crystal	space group	functional	vibrational free energy (298 K) [meV/atom]
Cd4SSe3	R3m	ML-r2SCAN+rVV10	-48
Ta2Ho2CN	No. 65	ML-r2SCAN	5
NaTl2CrFe2Cl14	P-4m2	ML-r2SCAN+U	-38
PbY2N	No. 194	ML-r2SCAN	-18
manganese dioxide	No. 164	ML-r2SCAN+rVV10	68
RhGaS3	No. 35	ML-r2SCAN	10
NiMnCr2O8	No. 47	ML-r2SCAN+U	52
Pt3YP	No. 129	ML-r2SCAN	-38
SiP2S6	No. 1	ML-r2SCAN+rVV10	21
Ca2GdTiO6	P21/c	ML-r2SCAN+U	22
AlScK2TeSe3	No. 5	ML-r2SCAN+rVV10	-38
RbK2Br2F	No. 166	ML-r2SCAN	-59
BiEuNa	No. 189	ML-r2SCAN+rVV10	-67
HgBi2S4	No. 166	ML-r2SCAN+rVV10	-43
Sr(OH)I	Pnma	ML-r2SCAN+rVV10	44
Hg2SiSe4	I-42m	ML-r2SCAN	-49